Estimated by a model fitted to DFT

| Formula | Functional | Remark | Result |
|---|---|---|---|
| Rh(111)–wurtzite-structured BeO(11−20) interface | estimated r2SCAN+rVV10 | this method failed a lab check: a work of adhesion's change between two substrates | interfacial cleavage energy 1.1 J m-2 |
| P4/nmm ZrSiS(001) on F-43m LiAlSi(110) | estimated r2SCAN+rVV10 | this method failed a lab check: work of separation | work of separation (WoS) 0.5 J m-2 |
| P4/mmm BaNb7O9(001) on Pm-3m HoRh(100) | estimated r2SCAN+rVV10 | - | work of separation (WoS) 2.3 J m-2 |
| TiTc(111) (Pm-3m)/Bi2O2Se(101) (I4/mmm) | estimated r2SCAN+rVV10 | this method failed a lab check: work of separation | work of separation (WoS) 2.9 J m-2 |
| LuIr2(111) (Fd-3m)/Sr3P2O8(0001) (R-3m) | estimated r2SCAN+rVV10 | this method failed a lab check: work of separation | work of separation (WoS) 1.9 J m-2 |
| PbTiO3(210) (P4mm)/Si(110) (Fd-3m) | estimated r2SCAN+rVV10 | - | work of separation (WoS) 1.8 J m-2 |
| WC(10-10) (P-6m2)/Ba2ZnO3(001) (C2/c) | estimated r2SCAN+rVV10 | this method failed a lab check: work of separation | work of separation (WoS) 1.4 J m-2 |
| VRh3(110) (Pm-3m)/NbIr3(100) (Pm-3m) | estimated r2SCAN+rVV10 | - | work of separation (WoS) 5.6 J m-2 |
| Pm-3m Na3OCl(110) on P21/c As2Se3(010) | estimated r2SCAN+rVV10 | - | work of separation (WoS) 0.6 J m-2 |
| NdPdBi(100) (F-43m)/Zn3Mo2O9(10-2) (P21/m) | estimated r2SCAN+rVV10 | - | work of separation (WoS) 1.2 J m-2 |
| Sb2S3(100) (Pnma)/CdGeAs2(100) (I-42d) | estimated r2SCAN+rVV10 | - | work of separation (WoS) 0.5 J m-2 |
| BaZrO3(110) (Pm-3m)/InAs(110) (F-43m) | estimated r2SCAN+rVV10 | - | work of separation (WoS) 1.1 J m-2 |
| Fm-3m Au(111) on Pnma LaFeO3(100) | estimated r2SCAN+rVV10 | this method failed a lab check: work of separation | work of separation (WoS) 0.9 J m-2 |
| P-3m1 Ag2F(01-11) on Cmce Ba2PdF6(100) | estimated r2SCAN+rVV10 | this method failed a lab check: work of separation | work of separation (WoS) 0.9 J m-2 |
| P63/mmc Os(10-10) on Fm-3m Li2S(110) | estimated r2SCAN+rVV10 | this method failed a lab check: work of separation | work of separation (WoS) 1.4 J m-2 |
| I4/mcm Mo2B(211) on P6/mmm TaB2(0001) | estimated r2SCAN+rVV10 | - | work of separation (WoS) 5.7 J m-2 |
| ZrH2(101) (I4/mmm)/BaAg5(10-10) (P6/mmm) | estimated r2SCAN+rVV10 | - | work of separation (WoS) 1.6 J m-2 |
| YInO3(10-10) (P63cm)/HfPdSn(100) (F-43m) | estimated r2SCAN+rVV10 | - | work of separation (WoS) 2.3 J m-2 |
| I4/mmm In(101) on Pnma Ca2SiO4(010) | estimated r2SCAN+rVV10 | this method failed a lab check: work of separation | work of separation (WoS) 0.8 J m-2 |
| CdCN2(01-12) (R-3m)/YBO3(100) (Cmcm) | estimated r2SCAN+rVV10 | - | work of separation (WoS) 1.2 J m-2 |
| Mo(110) on TiC(110) (rock salt structure) | estimated r2SCAN+rVV10 | this method has passed no lab check, and failed one on pairs that react | interfacial cleavage energy 5.2 J m-2 |
| PbSe(111) (Fm-3m)/MgGeO3(11-1) (C2/c) | estimated r2SCAN+rVV10 | - | work of separation (WoS) 1 J m-2 |
| Ru(10-11) (P63/mmc)/AgCuS(100) (Cmcm) | estimated r2SCAN+rVV10 | this method failed a lab check: work of separation | work of separation (WoS) 3 J m-2 |
| Sc(0001)–α-MoB-structured WB(110) interface | estimated r2SCAN+rVV10 | this method has passed no lab check, and failed one on pairs that react | interfacial cleavage energy 4.2 J m-2 |